{"compound": "orthorhombic La3Al22Pt3Au11", "space_group": "#63", "method": "ML-r²SCAN", "incompressibility [GPa]": 121}
{"compound": "cubic In3AlSb4", "space_group": "#215", "system": "H_i", "method": "ML-DD-RSH-CAM", "remark": "further charges may be stable", "(+1/0) CTL above the VBM [eV]": 0.60}
{"compound": "hexagonal CsSmS2", "space_group": "#194", "system": "migration of the Cs interstitial, ion charge: 1, path: the easiest", "method": "ML-r2SCAN+rVV10 on a learned potential's paths", "diffusion energy barrier [eV]": 0.20}
{"compound": "orthorhombic DyIrGe2", "space_group": "#71", "method": "ML-r²SCAN", "ωp [eV]": 3.30}
{"compound": "amorphous Al2O3/B2O3-doped SiO2 (15.9 mol% Al2O3 and 6.1 mol% B2O3)", "method": "ML-r2SCAN with HSE06's shift", "remark": "a learned potential made the glass; this method failed a lab check", "estimated optical gap E_opt from Tauc extrapolation [eV]": 6.89}
{"compound": "a-HfO2-Sc2O3-SrO (27 mol% SrO and 22.7 mol% Sc2O3, balance HfO2)", "method": "ML-r2SCAN with HSE06's shift", "remark": "a learned potential made the glass; this method failed a lab check", "estimated optical gap E_opt from Tauc extrapolation [eV]": 5.44}
{"compound": "Tl4O3Cs2", "space_group": "Ccce", "method": "ML-HSE06+D3", "estimated band-gap energy [eV]": 1.68}
{"compound": "trigonal Mn4Si7", "space_group": "#143", "method": "ML-r²SCAN", "orientation-averaged linear expansion coefficient α(300 K) [ppm/K]": 8.9}
{"compound": "a-Mg0.52Si0.48O1.04N0.29", "method": "ML-r²SCAN", "remark": "a learned potential made the glass", "estimated electronic band gap taking tail states into account [eV]": 3.35}
{"compound": "a-As60Sb32Ge8", "method": "ML-r2SCAN+rVV10", "remark": "a learned potential made the glass", "formation energy per atom (E_form) [eV per atom]": 0.08}
{"compound": "Zr65P27Nb8 metallic glass", "method": "ML-r²SCAN", "remark": "a learned potential made the glass; the modulus is about 15% above a fully relaxed glass's", "elastic modulus [GPa]": 125}
{"compound": "monoclinic AlNbO4", "space_group": "#12", "system": "Ti_O, in the growth that favours it most", "method": "ML-r2SCAN with HSE06 band edges", "remark": "further charges may be stable", "defect formation energy at mid-gap [eV]": 1.55}
{"compound": "rhombohedral Bi", "space_group": "#166", "system": "isolated Ag solute atom", "method": "ML-r2SCAN+rVV10", "solution energy E_sol (elemental solute reference) [eV]": 1.09}
{"compound": "Pt3Sn(111)/Ta-terminated tungsten carbide-type TaN(10−11) stack", "method": "ML-r2SCAN+rVV10", "remark": "this method failed a lab check", "W_sep [J/m2]": 4.42}
{"compound": "tetragonal CuInAsS4", "space_group": "#82", "system": "V_In, in the growth that favours it most", "method": "ML-r2SCAN with HSE06 band edges", "remark": "further charges may be stable", "defect formation energy at mid-gap [eV]": 1.17}
{"compound": "Fe71B18W11 metallic glass", "method": "ML-r²SCAN", "remark": "a learned potential made the glass; the modulus is about 15% above a fully relaxed glass's", "elastic modulus [GPa]": 178}